Estimated by a model fitted to DFT

{"formula": "monoclinic HfO2", "sg": "P21/c", "case": "Mg on Hf's site next to interstitial Cr", "xc": "ML-HSE06 hybrid DFT", "binding energy (positive means attraction) for E_F at the CBM [eV]": -0.16}
{"formula": "Ge", "case": "V_Ge-mediated Ag_Ge diffusion, q = 0", "xc": "ML-estimated r2SCAN meta-GGA", "migration barrier [eV]": 0.88}
{"formula": "GaP", "sg": "F-43m", "case": "vanadium migration by the interstitial mechanism, zinc-blende, charge +3", "xc": "surrogate r2SCAN meta-GGA", "migration barrier [eV]": 1.48}
{"formula": "CdTe", "case": "V_Cd-mediated B_Cd diffusion, q = -1", "xc": "estimated HSE06 hybrid DFT", "migration barrier [eV]": 1.9}
{"formula": "TaC", "sg": "Fm-3m", "case": "As migration by the vacancy mechanism, rock-salt, on Ta's site, paired with a vacancy of Ta", "xc": "ML-r2SCAN meta-GGA", "migration barrier [eV]": 4.51}
{"formula": "MgO", "case": "Ga_Mg–Se_O", "xc": "estimated HSE06 hybrid DFT", "binding energy (positive means attraction) for (Ga_Mg–Se_O)′ from Ga_Mg′ + Se_O× [eV]": 0.71}
{"formula": "HfSiO4", "sg": "I41/amd", "case": "B on Si's site next to Sr on Si's site", "xc": "ML-estimated HSE06 hybrid DFT", "binding energy (positive means attraction) for (B_Si–Sr_Si)•• from B_Si× + Sr_Si•• [eV]": 1.51}
{"formula": "theta-Al2O3", "case": "Sc_Al–V_O", "xc": "ML-estimated HSE06 hybrid DFT", "binding energy (positive means attraction) for E_F at midgap [eV]": 0.29}
{"formula": "Sc2O3", "sg": "Ia-3", "case": "Ge migration by the interstitial mechanism, bixbyite, charge 0", "xc": "surrogate HSE06 hybrid DFT", "migration barrier [eV]": 1.07}
{"formula": "4H-SiC", "case": "Au_C–Sn_Si", "xc": "surrogate HSE06 hybrid DFT", "binding energy (positive means attraction) for (Au_C–Sn_Si)•• from Au_C•• + Sn_Si× [eV]": 0.27}
{"formula": "m-ZrO2", "case": "Cd_Zr–Y_Zr", "xc": "ML-HSE06 hybrid DFT", "binding energy (positive means attraction) for (Cd_Zr–Y_Zr)× from Cd_Zr× + Y_Zr× [eV]": 0.88}
{"formula": "zinc-blende GaAs", "sg": "F-43m", "case": "O on As's site next to Sc on Ga's site", "xc": "estimated HSE06 hybrid DFT", "remark": "shallow levels aren't counted", "(-/+) level relative to the valence band maximum [eV]": 0.89}